Learned estimates of DFT results for materials that may not exist

Q: What does ML-r²SCAN+rVV10 with HSE06 band edges give for tetragonal CdGeAs2(110) grown on tetragonal CuInS2(110)?
A: The valence band offset ΔE_v (positive if lower in CuInS2) is 0.57 eV.

Q: What does ML-HSE06 with spin–orbit coupling give for the In0.25Al0.75As0.5625P0.4375/Al0.25Ga0.75As0.375P0.625 heterojunction on a (001) GaAs0.9375Sb0.0625 substrate (remark: this method failed a lab check)?
A: The conduction band offset ΔE_c (positive if lower in In0.25Al0.75As0.5625P0.4375) is 0.01 eV.

Q: What does ML-HSE06 give for barium lanthanum arsenide (BaLaAs) in P4/nmm?
A: The estimated band-gap energy is 0.00 eV.

Task: estimate the ML-r²SCAN+rVV10 result for K5Mg5Tl2Cu3Te10 in P3m1.
Answer: electron effective mass 0.46 m0

Task: estimate the ML-r²SCAN+rVV10 result for amorphous C-H-Si (42 at.% H and 15 at.% Si, balance C, 2.089 g/cm3) (remark: a learned potential made the glass).
Answer: modulus of elasticity 132 GPa

Task: estimate the ML-r²SCAN result for a neutral Mo vacancy in V2MoCo9 in P63/mmc (Mo-rich).
Answer: ΔE_f 2.53 eV

Q: What does ML-r²SCAN give for the (101) surface of Ca2IrO4 in I41/acd?
A: The ΔE_H* (r2SCAN) is -1.24 eV.

Task: estimate the ML-r²SCAN result for the Ba-Cu-Cd compound Ba2CuCd in P63/mmc.
Answer: G 4.46 GPa

Task: estimate the ML-r²SCAN+U result for manganese cobalt fluoride (MnCo3F10) in P1.
Answer: bulk modulus 55 GPa

Q: What does ML-r²SCAN+D3 give for amorphous Ge0.22Sb0.29Te0.44S0.05 (remark: a learned potential made the glass)?
A: The formation energy is 0.01 eV/atom.

Task: estimate the ML-r²SCAN result for Ca3Mn3Cd3Sb2P4 in P-1.
Answer: G 29.2 GPa

Task: estimate the ML-r²SCAN result for amorphous Si66Cu34 oxynitride with 11% N (remark: a learned potential made the glass).
Answer: formation energy -2.38 eV/atom

Task: estimate the ML-r²SCANh result for Li3As3OS2F12 in Cmcm.
Answer: ε(0) 4.85

Task: estimate the ML-r²SCAN on a learned potential's paths result for Zn migration by the vacancy mechanism in Zn3(BO3)(PO4) in Cm (charge: 2, path: the easiest).
Answer: migration energy 0.69 eV

Q: What does ML-HSE06 give for In2Te2S in Imm2?
A: The high-frequency relative permittivity is 7.26.

Task: estimate the ML-PBEsol with spin–orbit coupling result for Mg3FeCu2P3 in F-43m.
Answer: intrinsic resistivity at 300 K 66 micro-ohm cm

Q: What does ML-r²SCAN+rVV10 give for the Sc3SbO(221) surface in Pm-3m?
A: The surface energy per unit area is 1.00 J m-2.

Q: What does ML-r²SCAN+rVV10 with HSE06 band edges give for P-3m1 TiSe2(0001) on F-43m GaAs(110) (remark: this method failed a lab check)?
A: The Schottky barrier Φ_n is 1.23 eV.

Task: estimate the ML-r²SCAN+U result for lanthanum cobalt tin oxide (La2CoSnO6) in P21/c.
Answer: effective hole mass 3.3 m0

Q: What does ML-r²SCAN give for Li7Al7B2S17 in I-42d?
A: The r2SCAN-calculated ε_inf is 4.08.

Q: What does ML-r²SCAN, quasi-harmonic to first order give for palladium tin telluride (Pd6SnTe2) in I4mm?
A: The mean linear thermal expansion coefficient at 300 K from r2SCAN is 14.9 ×10⁻⁶ K⁻¹.

Q: What does ML-r²SCAN give for crystalline Ni3TcN4 on amorphous HfSiO4 with 2 O/nm² between them (remark: a learned potential made the glass; this method failed a lab check)?
A: The effective metal work function is 4.95 eV.

Task: estimate the ML-r²SCAN result for HfNb3TeS in P4mm.
Answer: ΔE_f -0.67 eV/atom

Task: estimate the ML-r²SCAN result for a solid solution of nitrogen in tungsten at a temperature of 550 K.
Answer: ΔG_seg at grain boundaries -2.86 eV